Estimates, from a fitted model

Columns: ML-estimated energy gap [eV]; ML-estimated average volume per atom [Å³ per atom]; ML-estimated thermal conductivity [W/(m K)]; ML-estimated enthalpy of formation [eV/at.]; ML-estimated melting point T_m [K]
VAs0.25P0.75O5, 2.5 12.17 4.03 -2.2 932
Dy3GaSe6, 2.0 25.3 1.04 -1.8 1540
PdOS, 1.3 16.12 12.9 -0.54 953
Li7BrN2, 2.7 12.98 2.69 -0.72 1081
BaCdGeSe4, 2.6 29.5 0.80 -1.1 1218
MgTa2V2Se11, 0.30 21.8 1.37 -0.80 1269
BaSr(SeO4)2, 5.0 15.01 1.92 -2.0 1278
Zn0.59Mg0.41Ga2O4, 4.7 10.43 7.8 -2.3 1969